Machine-learning estimates for real and hypothetical materials:

formula & theory & remark & conduction band offset E_c(second layer) − E_c(first layer) [eV] \\
\hline
Zn0.0625Cd0.5625Mg0.375Te/Hg0.5Mg0.5Se0.4375Te0.5625 on CdTe(001) & ML-HSE06 with spin–orbit coupling & this method failed a lab check & -0.81 \\
InxGa1−xAs (x = 0.0625)–Al0.0625Ga0.9375As0.875P0.125 heterointerface (substrate: GaAs(001)) & ML-HSE06 with spin–orbit coupling & this method failed a lab check & 0.18 \\